Surrogate-model predictions

At the estimated r²SCAN+rVV10 level, monoclinic Sr2B2O5(100) deposited on double perovskite Ca3WO6(001) shows a work of separation per unit area of 1.08 J m-2.
At the estimated r²SCAN+rVV10 level, the Y-terminated YB2(11−21) (aluminium diboride type)–Au(001) interface (remark: this method has passed no lab check, and failed one on pairs that react) shows an interface separation energy of 2.97 J m-2.
At the estimated r²SCAN+rVV10 level, cubic ZrB12(111) deposited on hexagonal BeO(0001)A (remark: this method failed a lab check: work of separation) shows a work of separation per unit area of 3.16 J m-2.
At the estimated r²SCAN+rVV10 level, P-43m Cu3TaTe4(110) on R-3m KDyS2(10-14) shows a work of separation per unit area of 0.54 J m-2.
According to estimated r²SCAN+rVV10, I4/mmm Y2BiO2(103) on Pnma NiGe(101) has a work of separation per unit area of 1.51 J m-2.
At the estimated r²SCAN+rVV10 level, P63/mmc Tb(0001) on P63/mcm Nb5N6(0001) shows a work of separation per unit area of 3.62 J m-2.
According to estimated r²SCAN+rVV10, Fm-3m ErAs(100) on Pm-3m MgAu(111) has a work of separation per unit area of 1.38 J m-2.
According to estimated r²SCAN+rVV10, tetragonal TiGa3(001) deposited on trigonal AgScSe2(10-12) (remark: this method failed a lab check: work of separation) has a work of separation per unit area of 1.67 J m-2.